Values estimated by a neural network for real and hypothetical materials (not simulated directly):

According to ML-HSE06+D3, Bi2 K6 Sb2 Sn1 Te16 Y4 in P-1, no. 2 has an E_f of -1.04 eV/atom. At the ML-HSE06 level, ordered Cd0.125Zn0.875O2 in R-3, no. 148 shows a predicted band gap Eg of 4.14 eV. According to ML-r2SCAN+rVV10, C6H15Cl3N3Sc in P2_1/m, no. 11 has a hole mass of 5.1 m_e. According to ML-r2SCAN, Pd2 Pr2 Sn1 in P4/mbm, no. 127 has a modulus of rigidity of 30.6 GPa. According to ML-HSE06, O vacancy in Sc2O3 in C2/m (remark: further charges may be stable) has a trap level Et − Ev (0/1-) of 4.93 eV. At the ML model of the study of adsorption in HSE06+D4 (starting from r2SCAN's structures) level, the (10-1) Ge1 O5 Y2 surface in P2_1/c, no. 14 shows an E_ads(H) from HSE06+D4 of 1.10 eV. According to ML-PBE0, F7 Ra1 Ta1 in P2_1/m, no. 11 has an electronic contribution to the dielectric constant of 2.25. At the ML-r2SCAN level, La2 Pt1 in Cmc2_1, no. 36 (remark: without LO-TO splitting) shows a maximum zone-center phonon frequency (no LO-TO splitting) of 125 1/cm.